# Values estimated by a neural network for materials that may not exist (not calculations)

Ca4MgS5 in I4/m | ML-r²SCAN and r²SCAN+rVV10 | electronic permittivity 4.73
Pd7Sc(111) surface in Fm-3m | ML-RPBE | adsorption energy of N by RPBE 0.41 eV
Cd3Ba2SSe4 in Imm2, at T = 300 K | ML-r²SCAN+rVV10 | isotopically pure lattice thermal conductivity 1.12 W/(m K)
Sc2GeSe4 in Fd-3m, Ru-for-Sc substitution (Ru(Sc)) | ML-r²SCAN+rVV10 with HSE06 band edges (remark: further charges may be stable) | transition level above valence band (0/-1) 0.45 eV
Rb2KPaO4 in P2/m | ML-r²SCAN | hole mass 2.50 m_e
junction between SrTiO3 and NaTa0.5Sb0.5O3 (substrate: SrTiO3(001)) | an ML model of a dielectric-dependent hybrid with spin–orbit coupling (remark: this method failed a lab check) | hole barrier from the first layer into the second 0.95 eV
La4Bi3P3Pd16Rh2 in C2/c | ML-r²SCAN | plasma frequency 2.36 eV
crystalline Zr3Mg/HfSiO4 interface | ML-r²SCAN (remark: a learned potential made the glass; this method failed a lab check) | effective work function 3.84 eV